# Values estimated by a neural network for possibly hypothetical materials (not calculations)

When VRb3Cl6 (space group P-1, triclinic) is calculated with ML-r2SCAN+U+rVV10, the largest spin moment within a sphere is 1.7 μB.
We ran ML-DFT-r2SCAN on Ba3Mn2IrO9 (space group R-3m) and found that its largest spin moment within a sphere is 2.6 μB.
We ran ML-DFT-r2SCAN on Fe2Ba2Si2N (space group C2/m, monoclinic) and found that its largest spin moment within a sphere is 2.2 μB.
We ran ML-r2SCAN+U on Al11MnLaO19 (space group C2/c, monoclinic) and found that its largest spin moment within a sphere is 4.1 μB.
We ran ML-DFT-r2SCAN on SrLaCu3Si5 (space group Amm2) and found that its largest spin moment within a sphere is 0.2 μB.
We ran ML-r2SCAN+U on CuMgF4 (space group I4/mcm) and found that its largest spin moment within a sphere is 0.8 μB.
When HfZn9Ni2Mo3Au (space group P3m1) is calculated with ML-DFT-r2SCAN, the largest spin moment within a sphere is 0.5 μB.
When AlEuGe (space group P63/mmc, hexagonal) is calculated with ML-DFT-r2SCAN, the largest spin moment within a sphere is 6.9 μB.
We ran ML-DFT-r2SCAN on CuPd6Co (space group P4/mmm, tetragonal) and found that its largest spin moment within a sphere is 2.4 μB.
We ran ML-r2SCAN+U on CuPbP2O7 (space group P21/c, monoclinic) and found that its largest spin moment within a sphere is 0.7 μB.
We ran ML-r2SCAN+U on VCuAgO4 (space group Pbca, orthorhombic) and found that its largest spin moment within a sphere is 0.7 μB.
When MnCr3In2Te9S3 (space group P-31m) is calculated with ML-r2SCAN+rVV10, the largest spin moment within a sphere is 3.6 μB.